Approximate values: calculated results with some random noise added.

The approximate r2SCAN prediction for the top of the highest hop in which the guest moves of migration of the Si_{Zr}–V_{Zr} pair in ZrN (Fm-3m, rock-salt) (remark: The lowest form has the vacancy as far from the guest as the definition allows, so they may repel, and be kept together only by the definition) is 1.11 eV.
Within the approximate r2SCAN approximation, the binding energy (positive if they attract) (Si_La(+1) + v_La(-3) → Si_La–v_La(-2)) for the silicon–vacancy complex (Si_{La}–V_{La}) in A-La2O3 (remark: Si_La–v_La can rearrange into a lower defect) takes the value 0.95 eV.
At the approximate r2SCAN level, the segregation energy at the deepest site for Tl solute in Rh at 500 K is about -1.26 eV.
Q: What is the approximate HSE06 + spin-orbit coupling segregation energy from the bulk for sample 16 of silicon contacted by amorphous Ti0.50Si0.50 with the Si atom at site 2 of plane 1 (adjacent to 2 Ti and 3 Si) replaced by B? A: -0.60 eV.
Density functional theory with approximate r2SCAN puts the solute-vacancy binding energy (positive if they attract) for In migration by the vacancy mechanism in Ir (Fm-3m, fcc, on Ir's site, paired with a vacancy of Ir) at 0.30 eV.
As for the nitrogen–silicon complex (N_{O}–Si_{Al}) in sapphire (Al2O3) (remark: N_O–Si_Al(+4) may not be converged), the transition level above valence band (+4/+3) with approximate HSE06 comes out at 0.29 eV.
With the approximate r²SCAN with HSE06 band edges functional, the hole barrier for the interface between TaNi3 and InAs (100) (remark: this method failed its lab check) works out to 0.92 eV.
